# A fitted model's guesses for possibly hypothetical materials

ML-r2SCAN run on Ba4Ce3O10 (space group I4/mmm), (116) surface finished: VBM depth below vacuum = 4.06 eV
ML-r2SCAN run on KScPtO3(0 0 1) surface (space group #12) finished: VBM depth below vacuum = 1.50 eV
ML-r2SCAN run on CdInF5 (space group C2/c), (010) surface finished: VBM depth below vacuum = 9.13 eV
ML-r2SCAN+rVV10 run on (H3O)2GeF6(10-10) surface (space group #150) finished: VBM depth below vacuum = 9.68 eV
ML-r2SCAN run on Sr6IBr2N3(0001) surface (space group #164) finished: VBM depth below vacuum = 5.38 eV
ML-r2SCAN run on Mg2ZnS3(0 1 7) surface (space group #71) finished: VBM depth below vacuum = 5.61 eV
ML-r2SCAN run on Ca2PO3N(1 0 1) surface (space group #62) finished: VBM depth below vacuum = 4.52 eV
ML-r2SCAN+rVV10 run on Si5Se6(1 0 -1) surface (space group #12) finished: VBM depth below vacuum = 5.06 eV
ML-r2SCAN+rVV10 run on HfMg6Se8(0001) surface (space group #148) finished: VBM depth below vacuum = 6.12 eV
ML-r2SCAN run on BaCaTiO4 (space group P21/c), (11-1) surface finished: VBM depth below vacuum = 5.10 eV
ML-r2SCAN run on LiH(1 0 0) surface (space group #225) finished: VBM depth below vacuum = 4.90 eV
ML-r2SCAN+rVV10 run on SnCN2(2 1 3) surface (space group #119) finished: VBM depth below vacuum = 5.05 eV